Crystal  Space group  Case  Method  Remark  Result
P63/mmc Os(0001) on P63/mmc CuScO2(11-22)  -  -  ML-r2SCAN+rVV10 with HSE06 band edges  this method failed a lab check  electron barrier 2.22 eV
Ca2NiTe4O10N2  P-1  -  ML-r2SCAN+U  -  hole mass 4.2 m_e
orthorhombic ZnVO(SbO₄)  #62  -  ML-r2SCAN  -  hole mass 5.5 m_e
In0.1875Ga0.8125Sb/In0.8125Ga0.1875As0.0625P0.9375 on Ge(110)  -  -  ML-HSE06 with spin–orbit coupling  this method failed a lab check  electron barrier from the first layer into the second 0.15 eV
amorphous SiO₂/HfO₂ stack with an oxide layer whose cations are 75% lanthanum and 25% boron  -  -  ML-r2SCAN  a learned potential made the glass; this method failed a lab check; the HfO2 is largely crystalline  threshold shift -0.548 V
orthorhombic CoBrO₄  #31  -  ML-r2SCAN+U  -  formation energy -0.34 eV/atom
88.9HfO₂·7.2Nb₂O₅·3.9Al₂O₃ glass  -  -  ML-r2SCAN+rVV10  a learned potential made the glass  formation energy -3.58 eV/atom
Ni₂In/AlP(001) stack  -  -  ML-r2SCAN with HSE06 band edges  this method failed a lab check  electron barrier 0.77 eV
amorphous Hf58N42 oxide  -  -  ML-r2SCAN+rVV10  a learned potential made the glass  density 7.04 g/cm³
hexagonal CsNbTe₂  #194  -  ML-r2SCAN+rVV10  -  predicted band gap 0.62 eV
cubic NbSi  #225  (100) surface plane  ML-RPBE  -  adsorption energy of H by RPBE 0.18 eV
amorphous Hf80Mg17Ga3 oxynitride with 28% N  -  -  ML-r2SCAN+rVV10  a learned potential made the glass  density 8.94 g/cm³